# Estimates from a network trained on simulations for real and hypothetical materials

When In1 La1 Mn2 Ta3 Zn2 (space group I4mm) is calculated with ML-r2SCAN, the lowest bulk plasmon energy is 15.1 eV.